Learned estimates of DFT results for real and hypothetical materials:

When SnP2Se3S3 [R3] is calculated with ML-r²SCAN and r²SCAN+rVV10, the electronic permittivity is 7.47.
When tetragonal Cs2MgSnTe2Se2 [No. 113] is calculated with ML-r²SCAN, the electronic permittivity by r2SCAN is 5.09.